Output of a DFT surrogate for materials that may not exist

We ran ML-r2SCAN+rVV10 on rhombohedral As1 La8 S3 Se4 [R-3m, #166] and found that its average acoustic velocity is 2.88 km/s.
We ran ML-r²SCAN on TaGeRuO6 [P42nm] and found that its average acoustic velocity is 4.22 km/s.